Output of a DFT surrogate (not first-principles results)

When BaMnFeP2 (space group I-4m2) is calculated with ML-r²SCAN, the spin polarization P at the Fermi energy is 82 %. When NZrGa (space group I4/mmm) is calculated with ML-r²SCAN, the reflectivity at 450 nm is 49 %. We ran ML-r²SCAN on Sc₄Co₂CuP₈Pt₆ (space group No. 149) and found that its electronic density of states at the Fermi level N(E_F) is 0.32 per eV per atom. We ran ML-r²SCAN on ScLa₄N₆ (space group No. 63) and found that its Poisson's coefficient ν is 0.32. When Ba₂MoO₅ (space group No. 1) (evaluated at temperature T = 300 K) is calculated with ML-r²SCAN, the ω at 50% κ_ph accumulation is 35 cm-1. When LiSmTe₂ (space group No. 166) is calculated with ML-r²SCAN+rVV10 shifted to the HSE06 gap, the refractive index at 589 nm (E ⊥ c) is 3.3. We ran ML-r²SCAN+rVV10 on Sc₄SnSb₂ (space group No. 63) and found that its density of states at the Fermi level with spin-orbit coupling is 0.59 per eV per atom. We ran ML-r²SCAN on Ti6RhY (space group Cmmm) and found that its reflectivity at 633 nm is 58 %.